Estimates for ideal, clean interfaces

According to ML-predicted r2SCAN+rVV10, Fd-3m Bi2Ir2O7(110) on P63/mmc Cr2AlC(0001) has a W_sep of 4.2 J m-2.
At the ML-predicted r2SCAN+rVV10 level, a tetragonal HfH2 (101)/β-Ta2N (0001) junction shows a W_sep of 3.7 J m-2.
At the ML-predicted r2SCAN+rVV10 level, a CsCl-type NdZn (110)/cubic K2O (110) junction (remark: this method failed a lab check: work of separation) shows a W_sep of 1.4 J m-2.
At the ML-predicted r2SCAN+rVV10 level, a WC-type ZrTe (10-11)/cubic InP (110) junction (remark: this method failed a lab check: work of separation) shows a W_sep of 1.7 J m-2.
According to ML-predicted r2SCAN+rVV10, P-6m2 TaN(11-20) on Fm-3m DyH2(111) has a W_sep of 2.5 J m-2.
At the ML-predicted r2SCAN+rVV10 level, a tetragonal Zr2Si (101)/hexagonal HfB2 (11-20) junction shows a W_sep of 3.7 J m-2.
At the ML-predicted r2SCAN+rVV10 level, Cu (001) on a C40-structured VSi2 (11−21) substrate (remark: this method has passed no lab check, and failed one on pairs that react) shows a W_sep of 3.1 J m-2.
At the ML-predicted r2SCAN+rVV10 level, an α-Pt2Si (112)/cubic ScPt (110) junction shows a W_sep of 3.3 J m-2.